Machine-learning estimates, not calculations

{"compound": "zinc-blende GaAs", "system": "Mg on Ga's site next to Mg on Ga's site", "method": "estimated HSE06", "binding energy (positive if they attract) (Fermi level at the conduction band's bottom) [eV]": -0.32}
{"compound": "monoclinic ZrO2", "system": "nearest-neighbor pair of a N interstitial and a K atom occupying a Zr site", "method": "estimated HSE06", "remark": "shallow levels aren't counted", "thermodynamic -1/-2 level above the valence band [eV]": 2.6}
{"compound": "beta-Ga2O3", "system": "nearest-neighbour pair of the Na-on-Ga substitution and the Mo_Ga substitutional defect", "method": "ML-predicted HSE06", "energy released by the reaction Mo_Ga(+1) + Na_Ga(-2) → Mo_Ga–Na_Ga(-1) [eV]": 1.01}
{"compound": "rhombohedral perovskite LaAlO3", "system": "first-neighbour pair formed by the La_Al substitutional defect and P on the La sublattice", "method": "ML-HSE06", "remark": "shallow levels aren't counted", "transition level above valence band (-3/-4) [eV]": 5.19}
{"compound": "InGaZnO4", "space_group": "P2/m", "system": "complex of S occupying one O site and Mg substituting for In at nearest-neighbour separation, an ordered alloy", "method": "ML-estimated HSE06", "remark": "shallow levels aren't counted", "thermodynamic charge transition level (+1/-1) from the valence band [eV]": 1.6}
{"compound": "ZnTe", "system": "diffusing Zr interstitials, q = 0, zinc-blende", "method": "surrogate r2SCAN", "rate-limiting migration barrier [eV]": 1.14}
{"compound": "4H-SiC", "system": "nearest-neighbor pair of interstitial O and Fe on the Si site", "method": "surrogate HSE06", "defect-pair binding energy for Fe_Si(0) + O_i(0) → Fe_Si–O_i(0) [eV]": 1.08}
{"compound": "MgO", "space_group": "Fm-3m", "system": "complex of Cl substituting for O and a Ni atom at an interstitial site", "method": "ML-HSE06", "stabilization energy of the pair in Cl_O(+1) + Ni_i(0) → Cl_O–Ni_i(+1) [eV]": 0.24}
{"compound": "rutile GeO2", "system": "Li on Ge's site next to interstitial Na", "method": "ML-predicted HSE06", "reaction energy gain for Li_Ge(+1) + Na_i(+1) → Li_Ge–Na_i(+2) [eV]": 0.35}
{"compound": "alpha-SnO", "space_group": "P4/nmm", "system": "Mg replacing a Sn atom paired with Sc replacing a Sn atom", "method": "ML-estimated HSE06", "binding energy of the complex formed via Mg_Sn(0) + Sc_Sn(-1) → Mg_Sn–Sc_Sn(-1) [eV]": 0.27}
{"compound": "orthorhombic Si2N2O", "system": "Se on the O sublattice as a nearest neighbour of the Ti_Si substitutional defect", "method": "ML-estimated HSE06", "remark": "shallow levels aren't counted", "thermodynamic 0/-1 level above the valence band [eV]": 4.33}
{"compound": "polar orthorhombic HfO2", "system": "Y on Hf's site next to interstitial Na", "method": "ML-predicted HSE06", "binding energy (positive if they attract) (Fermi level at the conduction band's bottom) [eV]": 0.14}
{"compound": "beta-Si3N4", "system": "In substituting for Si beside Be on the Si site", "method": "ML-predicted HSE06", "energy gain upon Be_Si(0) + In_Si(0) → Be_Si–In_Si(0) [eV]": 1.01}
{"compound": "hafnon, HfSiO4", "system": "C_O-Nb_Si complex", "method": "surrogate HSE06", "remark": "shallow levels aren't counted", "0/-1 charge-state transition energy above the VBM [eV]": 3.31}
{"compound": "bulk 2H-MoS2", "system": "P substituting for Mo paired with substitutional Si on the Mo sublattice", "method": "surrogate HSE06", "remark": "shallow levels aren't counted", "location of ε(0/-1) above the valence band edge [eV]": 0.24}
{"compound": "θ-Al2O3", "system": "interstitial Ru in charge state 0", "method": "surrogate HSE06", "migration barrier [eV]": 0.64}
{"compound": "cubic BN", "system": "Li substituting for B beside Li replacing a B atom", "method": "surrogate HSE06", "remark": "shallow levels aren't counted", "E_C − ε(-1/-2) [eV]": 3.64}
{"compound": "zinc-blende AlAs", "system": "F_As substitution next to zirconium replacing an aluminum atom", "method": "estimated HSE06", "remark": "shallow levels aren't counted", "ε(+1/-1) − E_V [eV]": 1.43}
{"compound": "zinc-blende SiGe", "system": "Ta occupying one Ge site as a nearest neighbour of the O interstitial, an ordered alloy", "method": "ML-estimated HSE06", "energy gain upon Ta_Ge(+1) + O_i(0) → Ta_Ge–O_i(+1) [eV]": 0.48}
{"compound": "bixbyite In2O3", "space_group": "Ia-3", "system": "P on In's site next to Si on In's site", "method": "ML-estimated HSE06", "binding energy (positive if they attract) (P_In(0) + Si_In(+1) → P_In–Si_In(+1)) [eV]": 0.84}
{"compound": "Hf0.5Zr0.5O2 in hafnia's polar orthorhombic form, with Hf and Zr in alternate (001) planes", "system": "Ta on the Zr site paired with an extra, interstitial Mn atom", "method": "ML-HSE06", "binding energy with the Fermi level at mid-gap [eV]": 0.16}
{"compound": "InP", "system": "Al in interstitial configuration with charge +3, zinc-blende", "method": "surrogate HSE06", "diffusion barrier [eV]": 1.51}
{"compound": "α-quartz SiO2", "system": "complex of a vacant O site and interstitial N", "method": "surrogate HSE06", "binding energy evaluated at the conduction band's bottom [eV]": 0.72}
{"compound": "hexagonal La2O3", "system": "Mn_i interstitial beside substitutional rhenium on the lanthanum sublattice", "method": "ML-HSE06", "pair binding energy (Re_La(-2) + Mn_i(-1) → Re_La–Mn_i(-3)) [eV]": 1.39}